| Compound | Space group | Case | Theory | Remark | Result |
|---|---|---|---|---|---|
| amorphous Zn26Sn26Al25In23 oxide | - | - | ML-r2SCAN+rVV10 | a learned potential made the glass | material density 5.7 g cm⁻³ |
| CaGeO3 | Pnma | interstitial H | an ML model of the study of a defect (r2SCAN, against HSE06's band edges) | further charges may be stable | ΔE_f of the defect at midgap under optimal growth conditions for its formation 0.5 eV |